Rough figures, taken from calculations and perturbed at random

approximate HSE06 gives P on the Si sublattice and substitutional F on the C site side by side in 4H-SiC in P63mc an energy lowering upon pairing, F_C(+2) + P_Si(+1) → F_C–P_Si(+3) of -0.59 eV.

approximate r2SCAN predicts that vacancy-assisted In on Al sites (with V_Al) in charge state -3 in AlN (wurtzite) has a migration barrier (within the (0 0 1) plane) of 2.98 eV.

approximate HSE06 gives a missing La atom paired with a V_O vacancy in rhombohedral perovskite LaAlO3 a location of ε(0/-1) above the valence band edge of -0.02 eV.

approximate HSE06 predicts that N on the O site next to a Si atom occupying a Hf site in baddeleyite-type HfO2 has a complex binding energy, N_O(+2) + Si_Hf(0) → N_O–Si_Hf(+2) of 2.24 eV.

approximate HSE06 predicts that P on the Si site next to Sb substituting for Si in silicon has a binding energy (Fermi level at mid-gap) of -0.62 eV.

approximate HSE06 gives W at a site normally held by Hf next to one La atom in place of a host Zr atom in HfZrO4 in Pc (an ordered alloy) a distance of the -1/-2 level below the conduction band of 0.67 eV.

approximate HSE06 predicts that the Ge_Al-Hf_Al pair in alpha-Al2O3 has a ε(+2/0) above the valence band maximum of 4.69 eV.

approximate HSE06 gives La on Hf's site next to La on Hf's site in hafnon, HfSiO4 a 0/-1 ionization level above the VBM of 0.35 eV.

approximate HSE06 gives S on the O site paired with a missing Ga atom in β-Ga2O3 (remark: S_O–v_Ga(+5) may not be converged; S_O–v_Ga(+3) can rearrange into a lower defect; S_O–v_Ga can rearrange into a lower defect) a CBM-referenced depth of ε(+5/+3) of 3.14 eV.

approximate HSE06 gives Al on Zr's site next to Ge on Zr's site in monoclinic ZrO2 a 0/-1 thermodynamic level (from VBM) of 1.04 eV.

approximate HSE06 gives a nearest-neighbor pair of a Mg_Si substitution and a Ge_Si substitution in β-Si3N4 a binding energy of the pair in charge state -1 of -0.32 eV.

approximate r2SCAN predicts that interstitial Ar [0] in BN (hexagonal) has a migration barrier (within the (0 0 1) plane) of 0.44 eV.